Surrogate-model predictions

orthorhombic MoP₂(010) grown on cementite-type Cr₃C(001) was studied in surrogate r²SCAN+rVV10, where its work of separation equals 5.07 J/m2. Within surrogate r²SCAN+rVV10, hexagonal Ta₂GaC(0001) grown on thortveitite-type In₂Si₂O₇(110) (remark: this method failed a lab check: work of separation) is found to have a work of separation of 2.87 J/m2. Within surrogate r²SCAN+rVV10, tetragonal CoPt(001) grown on CaCu5-type ThIr₅(0001) is found to have a work of separation of 5.37 J/m2. Within surrogate r²SCAN+rVV10, Pt₃Sn(111) on top of HfN(110) (rock salt type) (remark: this method has passed no lab check, and failed one on pairs that react) is found to have a work of separation of 3.9 J/m2. Within surrogate r²SCAN+rVV10, CrB-type TaB(010) grown on C49 ZrSi₂(010) is found to have a work of separation of 4.83 J/m2. P-3m1 TiSe2(0001) on R-3m PtCoO2(01-12) was studied in surrogate r²SCAN+rVV10, where its work of separation equals 0.89 J/m2. Within surrogate r²SCAN+rVV10, La(001) on top of NaTaO₃(120) (orthorhombic perovskite type) (remark: this method failed a lab check: a work of adhesion's change between two substrates) is found to have a work of separation of 1.47 J/m2. Within surrogate r²SCAN+rVV10, orthorhombic MoP₂(010) grown on monoclinic TaSb₂(001) is found to have a work of separation of 2.29 J/m2. Within surrogate r²SCAN+rVV10, monoclinic TaTe₂(20-1) grown on tetragonal MgF₂(100) (remark: this method failed a lab check: work of separation) is found to have a work of separation of 0.21 J/m2. C49 ZrSi₂(010) grown on cubic TmAu(111) was studied in surrogate r²SCAN+rVV10, where its work of separation equals 2.89 J/m2. Within surrogate r²SCAN+rVV10, CsCl-type TmTl(110) grown on hexagonal Tc(10-10) is found to have a work of separation of 3.28 J/m2. Within surrogate r²SCAN+rVV10, monoclinic Nb₆C₅(021) grown on orthorhombic TaNi₃(100) is found to have a work of separation of 3.69 J/m2. Within surrogate r²SCAN+rVV10, I4/m Ba2CaWO6(112) on Pmmn CrSBr(001) is found to have a work of separation of 0.39 J/m2. Fm-3m Co2FeAl(110) on Fm-3m Mg2Ge(110) was studied in surrogate r²SCAN+rVV10 (remark: this method failed a lab check: work of separation), where its work of separation equals 2.33 J/m2. Within surrogate r²SCAN+rVV10, NiAl(110) on top of Mo₂N(101) (anti-anatase type) (remark: this method has passed no lab check, and failed one on pairs that react) is found to have a work of separation of 2.99 J/m2. Within surrogate r²SCAN+rVV10, rhombohedral InF₃(01-12) grown on rhombohedral NaNO₃(10-11) is found to have a work of separation of 0.74 J/m2. Pm-3m Ti3AlC(111) on P-6m2 WC(10-11) was studied in surrogate r²SCAN+rVV10, where its work of separation equals 4.79 J/m2. Within surrogate r²SCAN+rVV10, hexagonal Ti₂InN(0001) grown on hexagonal HfB₂(0001) is found to have a work of separation of 7.85 J/m2. Within surrogate r²SCAN+rVV10, trigonal NiTe₂(0001) grown on cubic RbCl(100) (remark: this method failed a lab check: work of separation) is found to have a work of separation of 0.23 J/m2. Within surrogate r²SCAN+rVV10, C15 LuIr₂(100) grown on trigonal BaSb₂O₆(10-12) (remark: this method failed a lab check: work of separation) is found to have a work of separation of 3.07 J/m2. I4/mmm In(110) on Pm-3m TiRe(110) was studied in surrogate r²SCAN+rVV10, where its work of separation equals 2.93 J/m2. Within surrogate r²SCAN+rVV10, L21 Co₂MnSn(100) grown on hexagonal LaSeF(0001) (remark: this method failed a lab check: work of separation) is found to have a work of separation of 1.42 J/m2. Within surrogate r²SCAN+rVV10, L12 ScRh₃(111) grown on hexagonal TaS₂(0001) is found to have a work of separation of 2.57 J/m2. P42/mnm CrO2(101) on Pm-3m SmRh(110) was studied in surrogate r²SCAN+rVV10, where its work of separation equals 3.28 J/m2. Fm-3m PtIn2(111) on P63/mmc Ti2GaN(0001) was studied in surrogate r²SCAN+rVV10, where its work of separation equals 3.09 J/m2. Within surrogate r²SCAN+rVV10, rhombohedral NaNO₃(0001) grown on SiO₂(101) [P4₁2₁2] is found to have a work of separation of 1.79 J/m2. Within surrogate r²SCAN+rVV10, Cmce P(010) on I-4 BAsO4(100) is found to have a work of separation of 0.25 J/m2. Within surrogate r²SCAN+rVV10, cubic CoAl(110) grown on tetragonal PtS(001) (remark: this method failed a lab check: work of separation) is found to have a work of separation of 2.05 J/m2. cubic AlSb(100) grown on cubic MgSe(100) was studied in surrogate r²SCAN+rVV10, where its work of separation equals 0.48 J/m2. L12 HfIr₃(111) grown on hexagonal NbAu₂(10-10) was studied in surrogate r²SCAN+rVV10, where its work of separation equals 5.72 J/m2. Within surrogate r²SCAN+rVV10, hexagonal V₂AlC(0001) grown on orthorhombic BaSiN₂(010) (remark: this method failed a lab check: work of separation) is found to have a work of separation of 0.73 J/m2. Within surrogate r²SCAN+rVV10, P63/mmc Ti2GaN(10-10) on P63/mmc Zr3Al3C5(0001) is found to have a work of separation of 1.63 J/m2.